Rough figures, taken from calculations and perturbed at random.

When a B–Al defect pair (B_C–Al_Si) in 4H-silicon carbide is treated with approximate HSE06, the complex binding energy (energy cost of separating the pair) for Fermi energy at the valence band edge is 1.3 eV.
The approximate r2SCAN complex binding energy (energy cost of separating the pair) for Al_Ga (q = 0) + Be_Ga (q = -1) → (Al_Ga–Be_Ga) (q = -1) for Al on Ga's site next to Be on Ga's site in wurtzite GaN (P63mc) is about 0.18 eV.
We report the approximate r²SCAN+rVV10 with HSE06 band edges VBM of In2Se3-oct relative to PdSe2 for the PdSe2/In2Se3-oct vdW heterojunction (remark: this method failed a lab check: barrier for holes) as about -1.05 eV.
With exchange and correlation described by approximate r2SCAN, the lowest energy found relative to the nearest-neighbour configuration for defects 5.67 Å apart in charge state -1 for a Mg–In defect pair (Mg_Ga–In_Ga) in ZB gallium arsenide is about 0.00 eV.
For the CsCl-type TmTl(111)/orthorhombic MgB4(001) interface (remark: this method failed a lab check: a barrier's change between two metals on one substrate; 4f levels left out), we find the approximate r²SCAN+rVV10 with HSE06 band edges barrier height ΦBp to be -0.8 eV.
System: sample 14 of the contact of amorphous Ti0.50Si0.50 on silicon with Si replaced by B at plane 4, site 4 (4 Si neighbours); functional: approximate r²SCAN (VASP, relaxed, cutoff ev: 450); dopant segregation energy referenced to the bulk: -0.5 eV.
Property: three-dimensional diffusion barrier (upper limit); system: vacancy-mediated Ga diffusion on the Zn sublattice in wurtzite zinc oxide (singly negative); approximate r2SCAN value: 1.94 eV.
The approximate r2SCAN number for the GB segregation free energy of Os dissolved in Au at 900 K is about -0.6 eV.
Question: For a Zn–As defect pair (Zn_Ga–As_Ga) in cubic gallium arsenide, what is the charge-state transition level (1-/0) referenced to the VBM in approximate HSE06? Answer: 1.12 eV.
Within approximate HSE06, the charge-state transition level (0/1+) under the CBM for Mo-site Re in 2H-molybdenum disulfide (P63/mmc) (remark: the donor level of Re_Mo is probably too deep) comes to about 0.37 eV.
The approximate r2SCAN data give the solute segregation energy at the strongest trapping site for S dissolved in Au at 600 K as about -0.84 eV.
Within approximate r2SCAN, the Em (3D) for Ga diffusing interstitially in anatase titanium dioxide (triply positive) comes to about 1.00 eV.
The approximate r2SCAN data give the energy of segregation per defect for a Σ = 5 (100) twist boundary in cobalt with fluorine occupying interstice 3, carbon replacing the host atom at the most open site and boron replacing that at the most compressed site as about -1.54 eV.
Note that the approximate r²SCAN with hybrid band edges VBM of 4H-SiC relative to AlDyO3 for amorphous AlDyO3 on 4H-SiC (remark: a learned potential made the glass; 4f levels left out) is 2.66 eV.
Approximate r2SCAN predicts the energy barrier for migration within the (0 0 1) plane for Ni diffusing interstitially in rhombohedral yttrium oxyfluoride (net charge 0) to be 0.90 eV.
The entry for O-site N in A-type lanthanum oxide (remark: the host may rearrange around N_O(+2); N_O(+3) may not be converged) records the approximate HSE06 metastable charge-state transition level (2+/3+) under the CBM as about 3.69 eV.
Our approximate HSE06 estimate of the charge-state transition level (0/1+) referenced to the VBM for a H–Al defect pair (H_i–Al_Hf) in ordered Hf0.5Zr0.5O2 (Pc, ordered alloy) is about 0.6 eV.
